Estimates, from a fitted model

For each compound: ML-estimated elastic constant C11 [GPa]; ML-estimated heat of formation [eV/atom]; ML-estimated bulk modulus B [GPa]; ML-estimated average volume per atom [Å³]; ML-estimated thermal conductivity [W m⁻¹ K⁻¹]
ReNbV [Im-3m] 385 -0.23 250 15.4 62
CrCoAl 275 -0.28 155 12.3 20.1
BaTi₂TeFe₂O₁₀ 183 -2.4 101 13.0 1.85
LiCdZnF₅ 101 -2.7 65 12.0 2.11
HoBCuCo₃ 263 -0.33 166 12.6 19.5
GdO₃ 193 -2.5 118 12.4 2.70
KMnAgBrCl₃ 36.1 -1.4 21.9 27 0.481
LiCd2F5 110 -2.6 67 12.5 2.18